Estimates, from a fitted model

As discussed, the ML-estimated thermal conductivity κ of GaSnTe3 is 1.11 W m⁻¹ K⁻¹.
As discussed, the ML-estimated energy gap of Sr2Ni0.95Mg0.05WO6 is 3.46 eV.